Estimates for ideal, clean interfaces

Within ML-predicted r²SCAN+rVV10, cubic barium selenide (100) grown on cubic HfPdSn(100) is found to have a work of separation of 1.4 J/m2.

Within ML-predicted r²SCAN+rVV10, tetragonal pentamolybdenum trisilicide (110) grown on tetragonal tungsten disilicide (001) is found to have a work of separation of 3.82 J/m2.